Surrogate-model predictions

compound & symmetry & case & theory & result \\
\hline
MgO & - & complex formed by a Re-for-Mg substitution and interstitial Fe & ML-estimated HSE06 & binding energy (positive if they attract) (Fermi level at the conduction band's bottom) 1.09 eV \\
CuAu-type InGaAs$_2$ & - & complex formed by a B-for-Ga substitution and a N-for-As substitution, ordered mixed crystal & ML-estimated HSE06 & binding energy (positive if they attract) (Fermi level at the valence band's top) -0.5 eV \\
tetragonal ZrSiO$_4$ & I4$_1$/amd, No. 141 & complex formed by a Be-for-Zr substitution and a K-for-Si substitution & ML-predicted HSE06 & binding energy (positive if they attract) (between neutral defects) 3.34 eV \\
monoclinic ZrO$_2$ & P2$_1$/c, No. 14 & complex formed by a La-for-Zr substitution and interstitial vanadium & ML-predicted HSE06 & binding energy (positive if they attract) (La_Zr(-1) + vanadium_i(+3) → La_Zr–vanadium_i(+2)) 0.86 eV \\
α-Al$_2$O$_3$ & - & complex formed by a Li-for-Al substitution and interstitial Cr & surrogate HSE06 & binding energy (positive if they attract) (Li_Al(-2) + Cr_i(+1) → Li_Al–Cr_i(-1)) 1.47 eV \\
3C-SiC & F$\bar{4}$3m, No. 216 & complex formed by a Be-for-Si substitution and a S-for-Si substitution & ML-HSE06 & binding energy (positive if they attract) (between neutral defects) 4.23 eV \\
orthorhombic HfO$_2$ & Pca2$_1$, No. 29 & complex formed by a Si-for-Hf substitution and interstitial F & estimated HSE06 & binding energy (positive if they attract) (Si_Hf(+1) + F_i(+1) → Si_Hf–F_i(+2)) 0.56 eV \\
ZnO & - & complex formed by a Si-for-Zn substitution and interstitial Cr & ML-estimated HSE06 & binding energy (positive if they attract) (Si_Zn(+2) + Cr_i(0) → Si_Zn–Cr_i(+2)) 0.11 eV \\
C-type Sc$_2$O$_3$ & - & complex formed by interstitial Fe and interstitial Li & ML-predicted HSE06 & binding energy (positive if they attract) (Fe_i(+1) + Li_i(+1) → Fe_i–Li_i(+2)) -0.17 eV \\
bixbyite In$_2$O$_3$ & - & complex formed by a Fe-for-In substitution and a Ge-for-In substitution & ML-HSE06 & binding energy (positive if they attract) (Fe_In(-1) + Ge_In(+1) → Fe_In–Ge_In(0)) 0.37 eV \\
wurtzite GaN & P63mc & interstitial Ga next to interstitial Li & estimated HSE06 & binding energy (positive if they attract) (Ga_i(+1) + Li_i(+1) + 2 e⁻ → Ga_i–Li_i(0)) 0.39 eV \\
AlN & - & complex formed by a Mn-for-Al substitution and interstitial H & surrogate HSE06 & binding energy (positive if they attract) (Fermi level at mid-gap) 1.31 eV \\
cubic Y2O3 & Ia-3 & Ga on O's site next to Mn on Y's site & estimated HSE06 & binding energy (positive if they attract) (Ga_O(+3) + Mn_Y(-1) → Ga_O–Mn_Y(+2)) 2.63 eV \\
zinc-blende GaAs & F-43m & B on Ga's site next to interstitial C & estimated HSE06 & binding energy (positive if they attract) (B_Ga(0) + C_i(+1) → B_Ga–C_i(+1)) 0.86 eV \\
monoclinic InGaZnO$_4$ & P2/m, No. 10 & complex formed by a S-for-O substitution and a vacant Zn site, ordered mixed crystal & ML-HSE06 & binding energy (positive if they attract) (S_O(0) + v_Zn(-2) → S_O–v_Zn(-2)) 0.71 eV \\
tetragonal GeO$_2$ & - & complex formed by an As-for-Ge substitution and a Te-for-O substitution & estimated HSE06 & binding energy (positive if they attract) (As_Ge(-1) + Te_O(0) → As_Ge–Te_O(-1)) 0.72 eV \\
monoclinic HfZrO$_4$ & Pc, No. 7 & complex formed by a vacant O site and a native Hf interstitial, ordered mixed crystal & estimated HSE06 & binding energy (positive if they attract) (v_O(+2) + Hf_i(+4) → v_O–Hf_i(+6)) -0.56 eV \\
zinc-blende ZnS & F-43m & Cl on S's site next to interstitial Ni & surrogate HSE06 & binding energy (positive if they attract) (Cl_S(+1) + Ni_i(0) + 2 e⁻ → Cl_S–Ni_i(-1)) 0.14 eV \\
beta-Si$_3$N$_4$ & P6$_3$/m, No. 176 & complex formed by an Al-for-Si substitution and a Zr-for-Si substitution & surrogate HSE06 & binding energy (positive if they attract) (Al_Si(-1) + Zr_Si(-2) → Al_Si–Zr_Si(-3)) -0.94 eV \\
2H-MoS$_2$ & - & complex formed by a Mg-for-Mo substitution and a Zn-for-Mo substitution & ML-predicted HSE06 & binding energy (positive if they attract) (between neutral defects) 1.18 eV \\
α-quartz SiO2 & P3221 & interstitial O next to interstitial vanadium (V, which isn't a vacancy) & ML-estimated HSE06 & binding energy (positive if they attract) (O_i(0) + vanadium_i(+2) → O_i–vanadium_i(+2)) 0.97 eV \\
β-Ga$_2$O$_3$ & - & complex formed by a Mg-for-Ga substitution and an Y-for-Ga substitution & estimated HSE06 & binding energy (positive if they attract) (Fermi level at mid-gap) 0.04 eV \\
CdTe & - & complex formed by an In-for-Cd substitution and interstitial K & estimated HSE06 & binding energy (positive if they attract) (between neutral defects) -0.27 eV \\
AlAs & - & complex formed by a Mn-for-Al substitution and a Se-for-As substitution & ML-estimated HSE06 & binding energy (positive if they attract) (between neutral defects) 1.96 eV \\